Ca3Sc4O8 (C2/m), (021) surface / ML-r2SCAN / workfunction: 3.04 eV
Ca(SeH)F (#62), (100) facet, from the bulk band edges / ML-r2SCAN / VBM depth below vacuum: 5.41 eV
P6$_{3}$/mmc WSe$_{2}$(0001) with a Fm$\bar{3}$m KCl(100) overlayer / ML-r2SCAN+rVV10 with HSE06 band edges / valence band offset (KCl relative to WSe$_{2}$): -2.20 eV
Cs$_{2}$CeGdS$_{4}$ (#164), (01$\bar{1}$3) facet / ML-r2SCAN+rVV10 / VBM depth below vacuum: 2.16 eV
junction between In$_{0.25}$Ga$_{0.75}$As$_{0.1875}$Sb$_{0.8125}$ and Al$_{0.4375}$Ga$_{0.5625}$As$_{0.0625}$Sb$_{0.9375}$, (001) orientation, at the in-plane lattice constant of InP / ML-HSE06 + SOC (remark: this method failed a lab check) / conduction band offset (Al$_{0.4375}$Ga$_{0.5625}$As$_{0.0625}$Sb$_{0.9375}$ relative to In$_{0.25}$Ga$_{0.75}$As$_{0.1875}$Sb$_{0.8125}$): 0.33 eV
Sc2TiSnC (P4/mmm), (102) surface / ML-r2SCAN+rVV10 / γ$_{surf}$: 2.00 J/m2
Mg2Ga2O5 (P-3m1) / ML-r2SCAN+rVV10 / lattice contribution to the thermal conductivity at 300 K (directional average, single isotope per element, r2SCAN + BTE): 20.2 W/(m·K)
Sb$_{3}$CuGeSe$_{7}$ (#173), Se-site Br, at the chemical potential limit most favorable to the defect / ML-r2SCAN with HSE06 band edges (remark: further charges may be stable) / defect formation enthalpy with the Fermi energy at midgap: 0.71 eV
junction between Ge$_{0.6875}$Si$_{0.3125}$ and Ge$_{0.25}$Si$_{0.75}$, (001) orientation, at the in-plane lattice constant of Si$_{0.03125}$Ge$_{0.96875}$ / ML-HSE06 + SOC (remark: this method failed a lab check) / conduction band offset (Si$_{0.75}$Ge$_{0.25}$ relative to Si$_{0.3125}$Ge$_{0.6875}$): -0.43 eV
In0.1875Ga0.8125As0.8125P0.1875/In0.125Ga0.875As0.3125Sb0.6875 on InP(001) / ML-HSE06 + SOC (remark: this method failed a lab check) / valence band offset (In$_{0.1875}$Ga$_{0.8125}$As$_{0.8125}$P$_{0.1875}$ relative to In$_{0.125}$Ga$_{0.875}$As$_{0.3125}$Sb$_{0.6875}$): -0.55 eV
IrTe$_{2}$/monolayer GeS junction / ML-r2SCAN+rVV10 / ideal work of separation (unrelaxed): 0.34 J/m2
gallium-germanium-arsenic-selenium glass (5 at.% Ga, 13 at.% Ge, 33 at.% As and 49 at.% Se) / ML-r2SCAN (remark: a learned potential made the glass) / ε$_{s}$: 11.7
Al$_{3}$GaAs$_{4}$P$_{16}$ (#129), temperature: 300 / ML-r2SCAN / lattice contribution to the thermal conductivity at 300 K (directional average, single isotope per element, r2SCAN + BTE): 9.9 W/(m·K)
RbAl$_{2}$F$_{7}$ (#15), (11$\bar{1}$) facet / ML-r2SCAN / VBM depth below vacuum: 9.09 eV
strontium carbide (#71) / ML-r2SCAN / hole effective mass: 2.16 m_e
CsSmO2 (11-24) (P63/mmc, #194) / ML-r2SCAN / γ$_{surf}$: 0.59 J/m2
HgGa$_{2}$Se$_{3}$ (#11), (001) facet, from the bulk band edges / ML-HSE06 / VBM depth below vacuum: 5.74 eV
Ca$_{4}$TiZn$_{2}$Ni$_{2}$Pt (#160) / ML-r2SCAN / plasma energy ħω_p: 2.77 eV
SbSiTe3 (R-3), As on Te's site / ML-r2SCAN+rVV10 with HSE06 band edges (remark: further charges may be stable) / (0/1-) defect level above the top of the valence band: 0.00 eV
SrGaSb (#187) / ML-r2SCAN / bulk resistivity at room temperature: 72 uOhm cm
Fm$\bar{3}$m Cs$_{2}$ZrCl$_{6}$(100)/P6$_{3}$/mmc MoS$_{2}$(0001) junction / ML-r2SCAN+rVV10 (remark: this method failed a lab check) / interfacial work of separation: 0.19 J/m2
CuTe deposited on Ge(110) / ML-r2SCAN with HSE06 band edges (remark: this method failed a lab check) / electron Schottky barrier: 0.54 eV
Dy3W (Pnma) / ML-r2SCAN / plasma energy ħω_p: 1.95 eV
Fm$\bar{3}$m NaBr(110)/F$\bar{4}$3m InP(100) junction / ML-r2SCAN+rVV10 (remark: this method failed a lab check) / interfacial work of separation: 0.52 J/m2